These calculated values have been blurred a little, so none is exact

diamond cubic Si, Sn–Cl defect pair (Sn_{Si}–Cl_{i}) / approximate HSE (remark: at or just beyond a band edge in HSE06) / transition level above valence band (0/-1) 1.58 eV